Machine-learning estimates for known or invented materials (not simulated directly).

Formula, Symmetry, Theory, Result
MoO2 (101) (P42/mnm) deposited on MgO (100) (Fm-3m), -, ML-r2SCAN+rVV10, closest atomic contact across the interface 2.03 angstrom
Cd4SiS4Cl4, "F-43m, #216", ML-r2SCAN+rVV10, volume 24.3 Å³ per atom